Calculated results with some random noise added

Task: estimate the approximate HSE06 result for the In vacancy adjacent to a H interstitial defect (V<sub>In</sub>–H<sub>i</sub>) in InGaZnO<sub>4</sub> (IGZO) in P2/m, No. 10 (an ordered alloy) (remark: v_In–H_i(+2) can rearrange into a lower defect; the host may rearrange around v_In–H_i(+2); the host may rearrange around v_In(0)).
Answer: binding energy E<sub>b</sub> for E<sub>F</sub> at the VBM (positive if bound) 1.53 eV

Q: What does approximate HSE06 give for In-site Be adjacent to In-site Cd (Be<sub>In</sub>–Cd<sub>In</sub>) in zinc-blende indium(III) phosphide (remark: the host may rearrange around Be_In–Cd_In(0))?
A: The binding energy E<sub>b</sub> for neutral pair from neutral constituents (positive if bound) is 0.17 eV.

Task: estimate the approximate HSE06 result for Si-site P adjacent to the C vacancy (P<sub>Si</sub>–V<sub>C</sub>) in 3C-silicon carbide in F-43m, No. 216.
Answer: binding energy E<sub>b</sub> for neutral pair from neutral constituents (positive if bound) 1.21 eV

Task: estimate the approximate HSE06 result for Y-site Al adjacent to Y-site Hf (Al<sub>Y</sub>–Hf<sub>Y</sub>) in cubic yttrium(III) oxide in Ia-3, No. 206.
Answer: binding energy E<sub>b</sub> for E<sub>F</sub> at the CBM (positive if bound) 0.3 eV